| compound | symmetry | functional | remark | result |
|---|---|---|---|---|
| Ag1 Ta7 (3 3 1) surface | Fm-3m | ML-DFT-r2SCAN | - | surface energy per unit area 2.56 J m⁻² |
| Bi3Sc/amorphous Al2O3 gate stack | - | ML-DFT-r2SCAN | a learned potential made the glass | rigid work of separation 0.99 J m⁻² |